{"compound": "a-Ta0.64Mg0.2Bi0.16O2.04", "method": "ML-r²SCAN", "remark": "a learned potential made the glass", "static relative permittivity εr": 19.5}
{"compound": "BaAuGa2", "space_group": "Cmcm", "system": "(021) surface", "method": "ML-r²SCAN", "γ_surf [J/m^2]": 0.69}
{"compound": "Li2MgSb4O8", "space_group": "R-3m", "method": "ML-r²SCAN", "predicted bandgap energy [eV]": 2.89}
{"compound": "BiScCaSe4", "space_group": "Pnma", "method": "ML-HSE", "predicted bandgap energy [eV]": 1.97}